Surrogate-model predictions

Q: What does estimated HSE06 give for a nearest-neighbor pair of a nitrogen atom at an interstitial site and gallium in place of one silicon atom in zircon (ZrSiO4) (remark: shallow levels aren't counted)?
A: The transition level above valence band (-1/-2) is 3.63 eV.

Q: What does ML-estimated HSE06 give for Ge substituting for Si immediately neighbouring one Sr atom in place of a host Si atom in 4H-SiC (remark: shallow levels aren't counted)?
A: The -1/-2 level relative to the VBM is 1.7 eV.

Task: estimate the estimated HSE06 result for a Cl_i interstitial next to an extra, interstitial Cr atom in diamond cubic Si (space group Fd-3m) (remark: shallow levels aren't counted).
Answer: transition level above valence band (+1/0) 0.99 eV

Q: What does ML-estimated HSE06 give for the first-neighbour pair formed by a single Si atom replacing Zr and Sb occupying one Zr site in monoclinic ZrO2 (remark: shallow levels aren't counted)?
A: The transition level above valence band (-2/-3) is 5.03 eV.